{"compound": "Sr3WO6", "space_group": "R-3", "system": "interstitial H", "method": "ML-DD-RSH-CAM", "remark": "further charges may be stable", "(0/1-) charge transition level above the VBM [eV]": 5.52}
{"compound": "triclinic Al2SiO5", "space_group": "P-1, no. 2", "system": "N_Si center", "method": "ML-HSE06", "remark": "further charges may be stable", "(0/1-) charge transition level above the VBM [eV]": 3.88}
{"compound": "AgGaGeS4", "space_group": "I-4", "system": "N on S's site", "method": "ML-HSE06", "remark": "further charges may be stable", "(0/1-) charge transition level above the VBM [eV]": 0.98}
{"compound": "triclinic C15H13Cl2NO2", "space_group": "P-1, no. 2", "system": "C_Cl center", "method": "ML-r2SCAN with HSE06 band edges", "remark": "further charges may be stable", "(0/1-) charge transition level above the VBM [eV]": 2.34}
{"compound": "triclinic Sr2BaC3O9", "space_group": "P-1, no. 2", "system": "Y_Ba center", "method": "ML-HSE06", "remark": "further charges may be stable", "(0/1-) charge transition level above the VBM [eV]": 5.23}
{"compound": "orthorhombic strontium phosphide (SrP10)", "space_group": "Cmc21, no. 36", "system": "Ge_P center", "method": "ML-r2SCAN with HSE06 band edges", "remark": "further charges may be stable", "(0/1-) charge transition level above the VBM [eV]": 0.76}
{"compound": "rhombohedral AlSi6P", "space_group": "R3m, no. 160", "system": "O_P center", "method": "ML-DD-RSH-CAM", "remark": "further charges may be stable", "(0/1-) charge transition level above the VBM [eV]": 1.01}
{"compound": "monoclinic ordered Ge0.4375Si0.5625", "space_group": "Pm, no. 6", "system": "Ga_Ge center", "method": "ML-r2SCAN with HSE06 band edges", "remark": "further charges may be stable", "(0/1-) charge transition level above the VBM [eV]": 0.01}